Estimates from a network trained on simulations for known or invented materials.

With ML-r²SCAN, we obtain for La4ScMnAl4Pd6 (space group P-3m1) a reflectance at the local minimum of the reflection spectrum of 41.8 %.
With ML-r2SCAN+rVV10, we obtain for Ca3La12Y9Ta10Te28 (space group R-3m, rhombohedral) a reflectance at the local minimum of the reflection spectrum of 27.3 %.
With ML-r²SCAN, we obtain for Ca2RhCu3Sn4 (space group P-4m2, tetragonal) a reflectance at the local minimum of the reflection spectrum of 38.3 %.
With ML-r²SCAN, we obtain for Ti2VPd (space group P4/mmm, tetragonal) a reflectance at the local minimum of the reflection spectrum of 47.5 %.
Calculations on La2NiIr3Sn4 (space group I-4m2, tetragonal) with ML-r²SCAN yield a reflectance at the local minimum of the reflection spectrum of 38.6 %.
Calculations on Ca18Be2GePt6 (space group P21/m, monoclinic) with ML-r2SCAN+rVV10 yield a reflectance at the local minimum of the reflection spectrum of 38.6 %.
With ML-r²SCAN, we obtain for YCa2Co2 (space group I4/mmm, tetragonal) a reflectance at the local minimum of the reflection spectrum of 48.0 %.
Calculations on Ba7Si16Pd6Au6 (space group Pmma, orthorhombic) with ML-r²SCAN yield a reflectance at the local minimum of the reflection spectrum of 40.7 %.
Calculations on CoZn2 (space group Fddd, orthorhombic) with ML-r²SCAN yield a reflectance at the local minimum of the reflection spectrum of 48.7 %.
Calculations on Hf21Cr3Ge7C8 (space group C2/m) with ML-r²SCAN yield a reflectance at the local minimum of the reflection spectrum of 43.1 %.
With ML-r²SCAN, we obtain for YIrC2 (space group Amm2, orthorhombic) a reflectance at the local minimum of the reflection spectrum of 34.8 %.
Calculations on Hf4CuAg3 (space group P4/mmm) with ML-r²SCAN yield a reflectance at the local minimum of the reflection spectrum of 44.8 %.
Calculations on Ca2NiCu3Sn4 (space group P-4m2, tetragonal) with ML-r²SCAN yield a reflectance at the local minimum of the reflection spectrum of 40.4 %.
With ML-r²SCAN, we obtain for LaCo4Ni14P (space group C2/m, monoclinic) a reflectance at the local minimum of the reflection spectrum of 58.2 %.
Calculations on FeGe6Bi3Te3S (space group P4/mmm, tetragonal) with ML-r2SCAN+rVV10 yield a reflectance at the local minimum of the reflection spectrum of 65.1 %.
Calculations on La5Ga5P (space group P-6m2) with ML-r²SCAN yield a reflectance at the local minimum of the reflection spectrum of 48.8 %.
With ML-r²SCAN, we obtain for Ba2ErReO6 (space group Fm-3m, cubic) a reflectance at the local minimum of the reflection spectrum of 7.7 %.
With ML-r²SCAN, we obtain for ZnLa3Se4 (space group Cmmm, orthorhombic) a reflectance at the local minimum of the reflection spectrum of 12.6 %.
With ML-r2SCAN+rVV10, we obtain for Hf4Ta6Mn3Se12S11 (space group P-42m, tetragonal) a reflectance at the local minimum of the reflection spectrum of 26.9 %.
With ML-r²SCAN, we obtain for Y3SbB (space group Pm-3m, cubic) a reflectance at the local minimum of the reflection spectrum of 34.0 %.
With ML-r²SCAN, we obtain for Ba6Ca4V3Pt (space group C2/m) a reflectance at the local minimum of the reflection spectrum of 43.7 %.
Calculations on Ga4NiMo (space group C2/m) with ML-r²SCAN yield a reflectance at the local minimum of the reflection spectrum of 48.7 %.
Calculations on La2PdN (space group Cmcm) with ML-r²SCAN yield a reflectance at the local minimum of the reflection spectrum of 34.5 %.
Calculations on Mn12Co2Ge3Ru8O6 (space group P63/mmc) with ML-r2SCAN+rVV10 yield a reflectance at the local minimum of the reflection spectrum of 45.5 %.
With ML-r²SCAN, we obtain for Hf5Mn4Bi (space group P4/mmm) a reflectance at the local minimum of the reflection spectrum of 48.1 %.
With ML-r²SCAN, we obtain for As2Rh4Sb (space group I4/mmm, tetragonal) a reflectance at the local minimum of the reflection spectrum of 51.3 %.
With ML-r²SCAN, we obtain for CaSc3S4 (space group P4/mmm, tetragonal) a reflectance at the local minimum of the reflection spectrum of 2.8 %.
With ML-r²SCAN, we obtain for BaYSb2 (space group P4/mmm, tetragonal) a reflectance at the local minimum of the reflection spectrum of 27.2 %.
With ML-r²SCAN, we obtain for ZrCo3B (space group Pm-3m, cubic) a reflectance at the local minimum of the reflection spectrum of 47.2 %.
Calculations on Sc4U2Ni2Sn7Pd2 (space group P2/m) with ML-r²SCAN yield a reflectance at the local minimum of the reflection spectrum of 46.7 %.
Calculations on Y2Au4Zn3In (space group P-4m2, tetragonal) with ML-r²SCAN yield a reflectance at the local minimum of the reflection spectrum of 38.8 %.
With ML-r²SCAN, we obtain for LaAuSn5 (space group P4/mmm, tetragonal) a reflectance at the local minimum of the reflection spectrum of 64.4 %.